a-(SnO₂)₀.₆₈₁(ZnO)₀.₂₂(In₂O₃)₀.₀₄₇(ZrO₂)₀.₀₅₂ was studied in ML-r2SCAN+rVV10 (remark: a learned potential made the glass), where its elastic modulus equals 122 GPa.